About these data: all values are estimated by a machine-learned model of the named method and are neither calculated nor measured. Some random noise has been added.

The entry for $\mathrm{B_{i}}$-$\mathrm{P_{O}}$ in α-quartz GeO$_{2}$ (P3$_{1}$21) records the ML-estimated HSE binding energy (positive if they attract) (between neutral defects) as 4.6 eV.
Result for a defect pair of sulfur in an interstitial position and a barium atom occupying a zirconium lattice site in zircon (ZrSiO₄), ML-estimated HSE level, E_b for neutral defects (positive if bound): 3.21 eV.
Evaluating the binding energy E$_b$ for neutral pair from neutral constituents (positive means attraction) for a Si$_{\mathrm{Se}}$-Si$_{\mathrm{W}}$ pair in 2H-tungsten(IV) selenide (P6$_3$/mmc, hexagonal) with ML-estimated HSE gives 1.3 eV.
The ML-estimated HSE prediction for the binding energy Eb (> 0 is attractive) for neutral defects of an interstitial Li atom neighboring Si replacing O (Li_i–Si_O) in cubic yttrium sesquioxide is 2.80 eV.
Checked the ML-estimated HSE binding energy (positive if they attract) (between neutral defects) for a Ni–H defect pair (Ni<sub>i</sub>–H<sub>i</sub>) in 2H-WS<sub>2</sub> and got about 1.12 eV.
With the ML-estimated HSE functional, the E_bind for neutral pair from neutral constituents (> 0 is attractive) for Zn_i–Pt_i in zinc(II) selenide (ZnSe) works out to 1.61 eV.
